Formula  Space group  Functional  θD [K]
orthorhombic TaW2B  #63  ML-r2SCAN  456
orthorhombic EuSr4S5  #71  ML-r²SCAN+rVV10  328
tetragonal NiGaCrO4  #91  ML-r²SCAN+U  612
trigonal Ti6Cd2C  #164  ML-r2SCAN  412
tetragonal YSc7Nb5Al  #123  ML-r2SCAN  307
orthorhombic AuCuGeS3  #19  ML-r2SCAN  228
Sr2LaSnTe4  P2/m  ML-r²SCAN+rVV10  198
orthorhombic RbAlCuIrSe4  #35  ML-r2SCAN  194
double perovskite Ba2GdSbO6  -  ML-r2SCAN  447
hexagonal Co2Ag4Ir3  #187  ML-r2SCAN  290
Si2MoO4(PO4)2  Pbcn  ML-r2SCAN  486
TaIrCuGa  F-43m  ML-r2SCAN  204
SrPd3As2  P4/m  ML-r2SCAN  234
monoclinic CsNH2SeO3  #9  ML-r2SCAN  208
orthorhombic AuAl5Si4  #51  ML-r2SCAN  412
ScPtCa2  Cmcm  ML-r2SCAN  214
tetragonal K2CoP2O7  #113  ML-r²SCAN+U  402
trigonal La4ZnNiAg10  #164  ML-r2SCAN  181
cubic NaAg3O4  #223  ML-r2SCAN  282
tetragonal TiRh5Ga4  #123  ML-r2SCAN  390
tetragonal Y2NbGa9  #123  ML-r2SCAN  321
Sr4Ir2Ga3  C2/m  ML-r2SCAN  212
orthorhombic LiLa3Ge3  #63  ML-r2SCAN  276
CoHVO4  R-3  ML-r2SCAN  455
cubic Sc3HfTe3  #217  ML-r2SCAN  277
Sr3LaAu4  Im-3m  ML-r2SCAN  168
triclinic C16H28N2O5  #1  ML-r²SCAN+rVV10  352
triclinic Ba3Sc2Sb2S9  #2  ML-r²SCAN+rVV10  259
cubic AcFe4P12  #204  ML-r2SCAN  659
tetragonal La3Zr2O6  #139  ML-r2SCAN  413
triclinic NiIr7N16  #1  ML-r2SCAN  637
trigonal AlSn3Sb3  #164  ML-r²SCAN+rVV10  228